Surrogate-model predictions

crystal & functional & remark & work per unit area to separate the interface into two free surfaces [J m-2] \\
\hline
TiRe (110) (Pm-3m) on top of hafnium triselenide (001) (P2_1/m) & surrogate r2SCAN+rVV10 & this method failed a lab check: work of separation & 2.84 \\
Ag2BaSnSe4 (001) (I222) on top of germanium selenide (100) (Pnma) & surrogate r2SCAN+rVV10 & - & 0.32 \\
Ti2AlN (0001) (P6_3/mmc) on top of boron subarsenide (10-11) (R-3m) & surrogate r2SCAN+rVV10 & this method failed a lab check: work of separation & 4.3 \\
iridium oxide (100) (P4_2/mnm) on top of calcium magnesium nitride (0001) (P-3m1) & surrogate r2SCAN+rVV10 & this method failed a lab check: work of separation & 1.85 \\
ScPd3 (111) (Pm-3m) on top of boron (10-11) (R-3m) & surrogate r2SCAN+rVV10 & this method failed a lab check: work of separation & 3.51 \\
titanium silicon carbide (0001) (P6_3/mmc) on top of lanthanum oxytelluride (103) (I4/mmm) & surrogate r2SCAN+rVV10 & this method failed a lab check: work of separation & 2.02 \\
cobalt(II) fluoride (100) (P4_2/mnm) on top of calcium fluoride (110) (Fm-3m) & surrogate r2SCAN+rVV10 & - & 0.54 \\
Im-3m Ta(110) on Imm2 SrSi6N8(010) & surrogate r2SCAN+rVV10 & this method failed a lab check: work of separation & 3.5 \\